ML estimates

Formula & Symmetry & Case & Method & Remark & Result \\
\hline
Mg$_{2}$InAsN$_{4}$ & Pmn2$_{1}$ & antisite magnesium on the indium sublattice (Mg$_{\mathrm{In}}$) & ML-HSE06 hybrid DFT & further charges may be stable & transition level above valence band (0/-1) 0.49 eV \\
Nb (niobium) & P6$_{3}$/mmc & single oxygen impurity atom & ML-r2SCAN meta-GGA & - & heat of solution from its element -2.73 eV \\
β-AlIn0.25Ga0.75O3/β-Al0.25In0.25Ga1.5O3 on β-Al1.5In0.5O3(010) & - & - & an ML model of a dielectric-dependent hybrid + SOC & this method failed a lab check & electron barrier from the first layer into the second -0.63 eV \\
tetragonal Sn(101)/rhombohedral RbErS$_{2}$(10-14) interface, fit 2 & - & - & ML-r2SCAN+rVV10 & this method failed a lab check & work of separation 0.51 J/m² \\
α-Ge$_{3}$N$_{4}$(10-10)/tetragonal Cu$_{2}$ZnSiTe$_{4}$(001) & - & - & ML-r2SCAN+rVV10 with HSE06 band edges & - & valence offset (film less substrate) -1.38 eV \\
Cr$_{3}$IrTe$_{8}$ & P4/mmm & - & ML-r2SCAN meta-GGA & - & predicted band gap 0.00 eV \\
W$_{2}$B contact to BAs(110) & - & - & ML-r2SCAN meta-GGA & - & interface energy 2.26 J/m² \\
Y11In2Ag10Rh & R-3m & - & ML-r2SCAN meta-GGA & - & bulk modulus 75 GPa \\
SrLi$_{2}$NpPa$_{2}$Pd$_{3}$S$_{9}$ & Fm-3m & - & ML-r2SCAN meta-GGA & - & bulk modulus 73 GPa \\
Lu$_{3}$VSiGe$_{4}$ & I4/mmm & - & ML-r2SCAN meta-GGA & - & shear modulus 67 GPa \\
Pm-3m AuZn(110) on Cmc21 SrBi2Ta2O9(110) & - & - & ML-r2SCAN+rVV10 with HSE06 band edges & this method failed a lab check & electron barrier 0.48 eV \\
single-layer GaTe on an Y(0001) electrode & - & - & ML-r2SCAN+rVV10 & - & unrelaxed work of separation 3.02 J/m² \\
single-layer PtSe$_{2}$ on a 1T-TaSe$_{2}$ electrode & - & - & ML-r2SCAN+rVV10 & - & unrelaxed work of separation 0.29 J/m² \\
Ca$_{2}$B$_{2}$O$_{5}$ (calcium pyroborate) & Cmc2$_{1}$ & - & ML-r2SCAN meta-GGA & - & electronic permittivity by r2SCAN 2.82 \\
amorphous B70Si30 at 2.567 g/cm³ & - & - & ML-r2SCAN+rVV10 & a learned potential made the glass & Young's modulus 237 GPa \\
CaZrN$_{2}$ & P4/nmm & - & ML-r2SCAN meta-GGA & - & hole mass 0.62 m_e \\